Estimates from a network trained on simulations for possibly hypothetical materials.

According to ML-hybrid DFT (HSE06), CaLuSm3O7 (P-1, No. 2) (remark: 4f levels left out) has a predicted E_g (direct) of 5.30 eV. According to ML-r²SCAN with HSE06 band edges, the point defect H_i in SrCuSeF (P4/nmm, No. 129) (in the growth that favours it most) (remark: further charges may be stable) has a formation energy (charge +1, Fermi level at VBM) of 1.34 eV.